A fitted model's guesses (not simulated directly)

1. Ba$_{3}$MgTl (Cmcm), neutral vacant magnesium site, μ_Mg at the Mg-rich limit: ML-r2SCAN ΔE$_{f}$ 0.23 eV
2. V$_{2}$O$_{5}$(001)/W(110) interface: ML-r²SCAN+rVV10 with HSE06 band edges Schottky barrier Φ$_{n}$ 0.37 eV